| Compound | Space group | System | Functional | Formation energy [eV] |
|---|---|---|---|---|
| lithium hafnate | C2/m | neutral vacant oxygen site, O-rich | ML-r2SCAN meta-GGA | 7.25 |
| Na5GeAs3 | P21/c | neutral vacant arsenic site, As-rich | ML-r2SCAN meta-GGA | 2.00 |